{"formula": "RbGe₃As₃", "sg": "Pnma, no. 62", "case": "As self-interstitial (Asᵢ), in the growth that favours it most", "xc": "ML-r2SCAN+rVV10 with HSE06 band edges", "remark": "further charges may be stable", "E_form (E_F at midgap) [eV]": 1.84}
{"formula": "TcSeS", "sg": "R3m, no. 160", "case": "W-for-Tc substitution (W_Tc), in the growth that favours it most", "xc": "ML-r2SCAN+rVV10 with HSE06 band edges", "remark": "further charges may be stable", "E_form (E_F at midgap) [eV]": 0.12}
{"formula": "2H ε-gallium(II) selenide", "case": "Cl-for-Se substitution (Cl_Se), in the growth that favours it most", "xc": "ML-r2SCAN+rVV10 with HSE06 band edges", "remark": "further charges may be stable", "E_form (E_F at midgap) [eV]": 1.20}
{"formula": "YCoSi₄W₈O₃₄", "sg": "P-1, no. 2", "case": "interstitial Ag (Agᵢ), in the growth that favours it most", "xc": "ML-r2SCAN+rVV10 with HSE06 band edges", "remark": "further charges may be stable", "E_form (E_F at midgap) [eV]": 0.97}